Learned estimates of DFT results for real and hypothetical materials (not simulated directly):

ML-DFT (r2SCAN) run on FeNiGa2 (Cmcm) finished: single-crystal elastic constant C33 = 222 GPa
ML-r2SCAN+rVV10 run on As2 In1 Se3 Y6 (C2/m, monoclinic) finished: σ_abs/V for a small spherical nanoparticle in water at λ = 400–700 nm = 17 μm²/μm³
ML-r2SCAN+rVV10 with HSE06 band edges run on PtS2 (0001)/LaOBr (001) finished: band offset CBM(film) − CBM(substrate) = -2.1 eV
ML-DFT (r2SCAN) run on Cu-Ag compound Cu3Ag4 (I4/mmm, tetragonal) finished: magnetisation μ0M = 0.04 T